Machine-learning estimates, not calculations

According to ML-r2SCAN, In_C with a neighbouring V_C in the -1 charge state in SiC (P63mc) (4H) has an activation energy for migration of 5.26 eV.
At the surrogate HSE06 level, the +2 state of interstitial Si in BAs (zinc-blende) shows a diffusion barrier of 1.62 eV.
According to ML-estimated r2SCAN, diffusing Mn interstitials [+3] in Ge (Fd-3m) (diamond-cubic) has a long-range migration barrier of 0.6 eV.
According to surrogate r2SCAN, interstitial Ni, q = +1 in YF3 (orthorhombic) has an activation energy for migration of 1.26 eV.